Estimates, from a fitted model

Columns: ML-estimated Debye temperature [kelvins]; ML-estimated formation enthalpy [eV atom⁻¹]; ML-estimated volume per atom [Å³]; ML-estimated fusion temperature [kelvins]; ML-estimated Young's modulus E [GPa]
Co₁.₄Pt₀.₆: 354 -0.10 12.46 1700 226
HCu₃: 357 0.09 9.78 1031 123
V₈Sn: 407 -0.11 14.49 1795 167
Ba0.1Sr0.9: 138 -0.02 55.9 978 14.2
CeGe₂Rh₃: 362 -0.9 16.93 1885 199
Ta₀.₉As₀.₁W₂: 321 -0.09 16.46 2972 313
Li₃Ba₂CoF₉: 375 -3.4 12.75 1090 75
YSb₄Ir₆: 259 -0.44 18.26 1892 181
As₂Hf: 347 -0.9 18.55 1833 179
Pr₂GeRu₃: 231 -0.45 18.96 1660 110
Pb₀.₉₉In₀.₀₁Se: 164 -0.50 28.7 1330 67
Tb(GaPd)₂: 206 -0.9 18.08 1414 75
CaNiAs₃: 301 -0.62 19.12 1165 100
Ce2SnGe2: 241 -0.80 24.9 1486 96
BaSnB₂O₆: 410 -2.7 12.63 1747 110
MgNiSb: 349 -0.41 18.48 1370 115